Approximate values: calculated results with some random noise added.

As for Sn in place of Ga or In at the interface of In0.5Ga0.5As on InP(001) (1.43×10¹⁴ per cm²), the E_rel (In site, InP interior, main interface site = 0) with approximate HSE06 comes out at 0.22 eV.
Checked the approximate r2SCAN E_rel (Ga site, GaAs interior, main interface site = 0) for interfacial Fe occupying Ga or In lattice sites in the In0.5Ga0.5P/GaAs(001) heterostructure (1.56×10¹⁴ cm⁻²) and got about 0.1 eV.
For the E_rel (Al site, In0.5Al0.5As interior, main interface site = 0) of interfacial Ge occupying Al or In lattice sites in the In0.5Al0.5As/InP(001) heterostructure (1.43×10¹⁴ cm⁻²), approximate r2SCAN yields about 0.04 eV.
Applied to substitutional B on the Al, Ga or In site at the In0.5Al0.5P/In0.5Ga0.5P(001) heterointerface (1.55×10¹⁴ cm⁻²), approximate r2SCAN gives the E_rel (In site, In0.5Ga0.5P interior, main interface site = 0) as 0.09 eV.
Approximate r2SCAN predicts the E_rel (N site, GaN interior, main interface site = 0) for Sb_N at the In0.25Ga0.75N/GaN(0001) interface (2.85×10¹⁴ cm⁻²) to be about 0.60 eV.
The E_rel (N site, AlN interior, main interface site = 0) obtained with approximate HSE06 for P in place of N at the interface of AlN on GaN(0001) (2.85×10¹⁴ per cm²) is about 1.3 eV.
Modelling Cu_i at the AlAs/GaAs(001) heterointerface (1.56×10¹⁴ cm⁻²) with approximate r2SCAN, one finds that the E(interstitial in AlAs bulk) − E(main interface site) is 0.0 eV.
For Mg incorporated on Ge or Si sites at the boundary between the Si0.5Ge0.5 layer and the underlying Si(111) (1.95×10¹⁴ cm⁻²) (remark: the alloy is an ordered stand-in), the approximate r2SCAN ΔE vs. main interface site (Ge site, Si0.5Ge0.5 atomic layer 1) is about 0.03 eV.
Q: What is the approximate HSE06 energy of the substitutional solute in the first atomic layer on the Ge side, relative to the primary interface site for Tl replacing Ge or Si at the interface between Ge and the Si(110) substrate (1.59×10¹⁴ cm⁻²)? A: 0.06 eV.
Within the approximate HSE06 approximation, the substitutional impurity energy in the second atomic plane of germanium, referenced to the principal interface site for Tl in place of Ge or Si at the interface of Ge on Si(110) (1.59×10¹⁴ per cm²) takes the value about 0.0 eV.
For S_As at the Al0.5Ga0.5As/GaAs(001) interface (1.56×10¹⁴ cm⁻²), the E_rel (As site, GaAs interior, main interface site = 0) at the approximate HSE06 level of theory is 0.1 eV.
According to approximate r2SCAN, the substitutional impurity energy in the second atomic plane of silicon, referenced to the principal interface site for Ga incorporated on Ge or Si sites at the boundary between the Si0.75Ge0.25 layer and the underlying Si(001) (1.69×10¹⁴ cm⁻²) (remark: the alloy is an ordered stand-in) equals about 0.1 eV.
